Estimates, from a fitted model

# ML-estimated static dielectric constant ε(0); ML-estimated formation enthalpy [eV/at.]; ML-estimated Debye temperature θ_D [K]
B1 Nb1 O6 Zr1: 23 -3.13 598
Ba1 Br1 Cl1 O3: 7.8 -1.38 190
SmV0.92As0.08O4: 12 -3.13 408
Ba2TbNb0.3Ta0.7Ce0.018O6.04: 37 -3.45 407
Mn1 Nd2 O6 Zn1: 22 -2.89 414
Cr1 La3 O8 Pb1: 23 -2.95 308
As1 Ca1 Co2 O8 V1: 10 -2.06 420